formula	space group	theory	valence spin splitting coefficient α [eV Å]
Rb5Co2O4	P-1	ML-r2SCAN + SOC	0.000
CoSc2S4	Fd-3m	ML-r2SCAN + SOC	0.000
Ba3Sb4O9	P21/c	ML-r2SCAN + SOC	0.000
Ba2ZrSeSO2	P21/m	ML-r2SCAN + SOC	0.000
Na2YBiS4	P2/m	ML-r2SCAN + SOC	0.000
β′-gadolinium molybdate	-	ML-r2SCAN + SOC	0.061
Se5I2O18	C2/c	ML-r2SCAN + SOC	0.000
Ce2MnSe4	Pc	ML-r2SCAN + SOC	0.093
Rb2Sc2TiS6	C2/m	ML-r2SCAN + SOC	0.000
LiPbSeCl	P4/nmm	ML-r2SCAN + SOC	0.000
KLuBeF6	P21/m	ML-r2SCAN + SOC	0.000
Tl2RhS4Cl	C2/m	ML-r2SCAN + SOC	0.000